Rough figures, taken from calculations and perturbed at random.

According to approximate DFT (r2SCAN), the upper bound on the migration barrier (in all three dimensions) for Zn interstitial migration in rutile O₂Sn (charge state +2) (remark: The lowest form's or the saddle's largest moves, in the smaller cell and then in HSE06, add up to over 0.8 Å, so HSE06's value is less sure) equals 1.9 eV.
In approximate r2SCAN (VASP, on a learned potential's structure, mesh ang: 48), the segregation energy per defect associated with the Cu Σ17(223) GB with S substituted for Cu at the loose site is -0.10 eV.
The short answer is that the approximate DFT (r2SCAN) segregation energy (from the interior of Si) for the Si₀.₅Ge₀.₅/Si(110) heterostructure with an interfacial Ge or Si atom replaced by Zn (0.6×10¹⁴ cm⁻²) (remark: the alloy is an ordered stand-in) is -0.4 eV.
For the (Mg_Zr–Ta_Zr) defect complex in monoclinic O₂Zr, the approximate hybrid DFT (HSE06) binding energy (positive if they attract) (between neutral defects) is 3.51 eV.
Method: approximate DFT (r2SCAN); property: segregation energy (from the interior of Si0.25Ge0.75); structure: In in place of Ge or Si at the interface of Ge on Si0.25Ge0.75(001) (0.79×10¹⁴ per cm²) (remark: the alloy is an ordered stand-in); value: -0.09 eV.
Estimated segregation energy at the deepest site for a solid solution of aluminum in iridium at a temperature of 550 K (approximate DFT (r2SCAN)): -0.66 eV.
Note on the Si₀.₅Ge₀.₅/Si(001) heterostructure with an interfacial Ge or Si atom replaced by Zn (1.69×10¹⁴ cm⁻²) (remark: the alloy is an ordered stand-in): segregation energy (from the interior of Si) with approximate DFT (r2SCAN) is about -0.31 eV.
The predicted binding energy (positive if they attract) (between neutral defects) for Al on Hf's site next to Sr on Hf's site in monoclinic HfO2 (P21/c) (remark: the host may rearrange around Al_Hf–Sr_Hf(0); the host may rearrange around Sr_Hf(0)), using approximate hybrid DFT (HSE06), is about 1.96 eV.
For a Σ3(111) grain boundary in Cu with Si at interstitial site 1, the approximate r2SCAN (Ansatz, relaxing) segregation energy per defect is about 0.35 eV.
Using approximate hybrid DFT (HSE06), we find that the binding energy (positive if they attract) (As_Ga(+2) + Be_Ga(-1) → As_Ga–Be_Ga(+1)) for the (As_Ga–Be_Ga) defect complex in cubic AsGa is about 0.39 eV.
In this work, the electron barrier from the lower sheet into the upper for a vertical LaOBr/WTeS heterostructure of monolayers at the approximate r2SCAN+rVV10 with HSE06 band edges level is 2.21 eV.
The approximate hybrid DFT (HSE06) binding energy (positive if they attract) (Si_Hf(-1) + Zr_Hf(0) → Si_Hf–Zr_Hf(-1)) for the (Si_Hf–Zr_Hf) defect complex in monoclinic HfO₂ (P2₁/c) is 0.27 eV.
For the (Si_Ga–Nᵢ) defect complex in wurtzite GaN, the binding energy (positive if they attract) (Fermi level at mid-gap) expected from approximate hybrid DFT (HSE06) is about 0.3 eV.
For the Sr (111)/Ta-terminated Ta₂N (101̄1) interface, the approximate r2SCAN+rVV10 work of separation is about 2.1 J/m².
Our approximate hybrid DFT (HSE06) estimate of the metastable transition level below conduction band (0/-1) for interstitial H in wurtzite GaN (P63mc) is about 1.07 eV.
Evaluating the shift of the band offsets (Al0.25Ga0.75As less GaAs) for P in place of As at the interface of Al0.25Ga0.75As on GaAs(001) (1.56×10¹⁴ per cm²) with approximate DFT (r2SCAN) gives about -0.01 eV.
